# A fitted model's guesses for possibly hypothetical materials (not simulated directly)

compound & space group & case & functional & result \\
\hline
(010) Pt8La2P surface & Amm2, no. 38 & - & an ML model of the study of adsorption in HSE06 (starting from r²SCAN's structures) & adsorption energy of H by HSE06 -1.05 eV \\
Y2MgIr2 & C2/c & (112) surface & an ML model of the study of adsorption in HSE06+D4 (starting from r²SCAN's structures) & adsorption energy of O by HSE06+D4 -2.06 eV \\
(10-13) GaCo2Ge2 surface & P-3m1, no. 164 & - & an ML model of the study of adsorption in HSE06 (starting from r²SCAN's structures) & adsorption energy of H by HSE06 -0.23 eV \\
(310) CuMg surface & Pm-3m, no. 221 & - & ML-RPBE & adsorption energy of OH by RPBE -1.28 eV \\
Cr2FeGe & Fm-3m & (110) surface & ML-DFT (r2SCAN) & adsorption energy of H by r2SCAN -0.82 eV \\
(001) Tb2PbS4 surface & P2/m, no. 10 & - & an ML model of the study of adsorption in HSE06+D4 (starting from r²SCAN+rVV10's structures) & adsorption energy of O by HSE06+D4 1.68 eV \\
(110) RhCa4N surface & C2/c, no. 15 & - & ML-DFT (r2SCAN) & adsorption energy of O by r2SCAN -2.41 eV \\
(081) Cu5Tc3 surface & Cmmm, no. 65 & - & ML-RPBE & adsorption energy of O by RPBE -0.44 eV \\
IrSi & Cmcm & (001) surface & an ML model of the study of adsorption in HSE06+D4 (starting from r²SCAN's structures) & adsorption energy of N by HSE06+D4 0.47 eV \\
(113) Cu2Ti2Hf5Sb3 surface & P4/mmm, no. 123 & - & an ML model of the study of adsorption in HSE06 (starting from r²SCAN's structures) & adsorption energy of H by HSE06 -1.31 eV \\
FeCoPt2 & P4/mmm & (111) surface & ML-RPBE & adsorption energy of H by RPBE -0.36 eV \\
BiCuO2 & C2/m & (13-1) surface & an ML model of the study of adsorption in HSE06+D4 (starting from r²SCAN's structures) & adsorption energy of H by HSE06+D4 0.37 eV \\
(101) Th8Ac4C3N9 surface & I-4m2, no. 119 & - & ML-RPBE & adsorption energy of H by RPBE -0.70 eV \\
VPt14Al & Cmmm & (100) surface & ML-RPBE & adsorption energy of O by RPBE 0.60 eV \\
Na2MgZrGe2 & P-4m2 & (001) surface & ML-RPBE & adsorption energy of OH by RPBE -0.17 eV \\
(041) Y4Sb3Se surface & Cmmm, no. 65 & - & an ML model of the study of adsorption in HSE06 (starting from r²SCAN+rVV10's structures) & adsorption energy of CO by HSE06 -0.63 eV \\
MgCuP & Pnma & (013) surface & ML-RPBE & adsorption energy of CO by RPBE -0.52 eV \\
(0001) Sn3Ta2 surface & P-3m1, no. 164 & - & ML-RPBE & adsorption energy of CO by RPBE -0.35 eV \\
(11-1) PtAgSe2 surface & C2/m, no. 12 & - & ML-DFT (r2SCAN) & adsorption energy of CO by r2SCAN -0.95 eV \\
U3Pt5Si & P21212 & (001) surface & ML-RPBE & adsorption energy of O by RPBE -1.52 eV \\
FeCo2B & Pnma & (110) surface & ML-RPBE & adsorption energy of CH3 by RPBE 0.44 eV \\
MoCaNi3Ge2 & Pmma & (001) surface & ML-DFT (r2SCAN) & adsorption energy of H by r2SCAN -0.66 eV \\
(10-13) MgTi2C surface & P63/mmc, no. 194 & - & an ML model of the study of adsorption in HSE06 (starting from r²SCAN's structures) & adsorption energy of H by HSE06 -1.47 eV \\
(130) Zn3Cu2Hf3 surface & Cmcm, no. 63 & - & ML-BEEF-vdW, on RPBE's structures & adsorption energy of OOH by BEEF-vdW 1.77 eV \\